an ML model of the study of a defect (r2SCAN, against HSE06's band edges, with one trapped carrier's self-interaction removed) predicts that an interstitial H atom in Cs₂Cd₂Te₃ (#15) (remark: further charges may be stable) has an E_form (mid-gap Fermi level, growth conditions favoring the defect) of 1.80 eV.
ML-r2SCAN with HSE06 band edges predicts that a Ga self-interstitial in HgGaF₅ (#19) (growth conditions most conducive to defect formation) (remark: further charges may be stable) has a formation energy (EF = Eg/2) of -0.04 eV.
ML-r2SCAN with HSE06 band edges predicts that S on O's site in Zn2SnO4 (Pnma) (in the growth that favours it most) (remark: further charges may be stable) has a formation energy (EF = Eg/2) of 1.14 eV.
ML-r2SCAN with HSE06 band edges predicts that Cu on Zn's site in ZnAu2F8 (P21/c) (in the growth that favours it most) (remark: further charges may be stable) has a formation energy (EF = Eg/2) of -0.03 eV.
an ML model of the study of a defect (r2SCAN, against HSE06's band edges, with one trapped carrier's self-interaction removed) predicts that a substitutional C impurity at the O site in Li₆Ti₂O₇ (#2) (remark: further charges may be stable) has an E_form (mid-gap Fermi level, growth conditions favoring the defect) of 3.04 eV.
ML-r2SCAN+rVV10 with HSE06 band edges gives a substitutional Nb impurity at the W site in tungsten sulfoselenide (#186) (growth conditions most conducive to defect formation) (remark: further charges may be stable) a formation energy (EF = Eg/2) of -0.48 eV.
an ML model of the study of a defect (r2SCAN, against HSE06's band edges) gives a substitutional vanadium impurity at the Ga site in Ga₃AlN₄ (#6) (remark: further charges may be stable) an E_form (mid-gap Fermi level, growth conditions favoring the defect) of 1.15 eV.
an ML model of the study of a defect (r2SCAN+rVV10, against HSE06's band edges) predicts that an interstitial F atom in Ag₂ZnSnTe₃S (#8) (remark: further charges may be stable) has an E_form (mid-gap Fermi level, growth conditions favoring the defect) of 0.92 eV.
ML-r2SCAN with HSE06 band edges gives an As vacancy in GaInAs₂ (#160) (growth conditions most conducive to defect formation) (remark: further charges may be stable) a formation energy (EF = Eg/2) of 1.65 eV.
ML-r2SCAN with HSE06 band edges predicts that a Ba self-interstitial in Ba₃Sn₂MoO₉ (#12) (growth conditions most conducive to defect formation) (remark: further charges may be stable) has a formation energy (EF = Eg/2) of 7.06 eV.
ML-r2SCAN with HSE06 band edges gives F on Ac's site in Ac2SeF4 (R-3m) (in the growth that favours it most) (remark: further charges may be stable) a formation energy (EF = Eg/2) of 1.73 eV.
ML-r2SCAN+rVV10 with HSE06 band edges predicts that a substitutional Al impurity at the Zn site in MgZnTe₂ (#115) (growth conditions most conducive to defect formation) (remark: further charges may be stable) has a formation energy (EF = Eg/2) of 0.02 eV.
ML-r2SCAN with HSE06 band edges gives an O vacancy in Ba₆CaHf(BO₃)₆ (#148) (growth conditions most conducive to defect formation) (remark: further charges may be stable) a formation energy (EF = Eg/2) of 1.06 eV.
ML-r2SCAN with HSE06 band edges gives a substitutional Te impurity at the Sb site in zinc monoantimonide (#61) (growth conditions most conducive to defect formation) (remark: further charges may be stable) a formation energy (EF = Eg/2) of 1.04 eV.
ML-r2SCAN with HSE06 band edges gives a substitutional Nb impurity at the Ti site in Ca₂TiO₄ (#62) (growth conditions most conducive to defect formation) (remark: further charges may be stable) a formation energy (EF = Eg/2) of -0.22 eV.
ML-r2SCAN with HSE06 band edges predicts that a Cd antisite on the Ag site in Ag₂CdSiTe₄ (#31) (growth conditions most conducive to defect formation) (remark: further charges may be stable) has a formation energy (EF = Eg/2) of 0.54 eV.
ML-r2SCAN with HSE06 band edges predicts that a substitutional Ca impurity at the La site in La₆MoO₁₂ (#148) (growth conditions most conducive to defect formation) (remark: further charges may be stable) has a formation energy (EF = Eg/2) of 0.75 eV.
ML-r2SCAN with HSE06 band edges gives a substitutional F impurity at the O site in o-phosphorus pentoxide (growth conditions most conducive to defect formation) (remark: further charges may be stable) a formation energy (EF = Eg/2) of 0.77 eV.
an ML model of the study of a defect (r2SCAN+rVV10, against HSE06's band edges) predicts that an interstitial H atom in titanium disulfide (#166) (remark: further charges may be stable) has an E_form (mid-gap Fermi level, growth conditions favoring the defect) of 0.76 eV.
ML-r2SCAN with HSE06 band edges gives a substitutional Cl impurity at the O site in Fe₇Ti₃O₁₅ (#9) (growth conditions most conducive to defect formation) (remark: further charges may be stable) a formation energy (EF = Eg/2) of 1.99 eV.
ML-r2SCAN+rVV10 with HSE06 band edges gives In on Zn's site in AgZn2InSe4 (I-42m) (in the growth that favours it most) (remark: further charges may be stable) a formation energy (EF = Eg/2) of 0.03 eV.
an ML model of the study of a defect (r2SCAN+rVV10, against HSE06's band edges) gives an interstitial H atom in Ba₃LaCuAs₄ (#7) (remark: further charges may be stable) an E_form (mid-gap Fermi level, growth conditions favoring the defect) of 0.67 eV.
ML-r2SCAN+rVV10 with HSE06 band edges gives a substitutional N impurity at the S site in Tl₃SbS₃ (#160) (growth conditions most conducive to defect formation) (remark: further charges may be stable) a formation energy (EF = Eg/2) of 2.99 eV.
ML-r2SCAN with HSE06 band edges predicts that an O self-interstitial in xenotime-type lanthanum phosphate (growth conditions most conducive to defect formation) (remark: further charges may be stable) has a formation energy (EF = Eg/2) of 2.70 eV.